Machine-learning estimates for materials that may not exist:

Sc$_{18}$Fe$_5$Co$_{10}$Cu$_3$ (Immm) | ML-DFT-r2SCAN | bulk elastic modulus: 93 GPa
Ir$_2$Y(013) surface (Pnma) | ML-DFT-r2SCAN | surface energy: 2.0 J m⁻²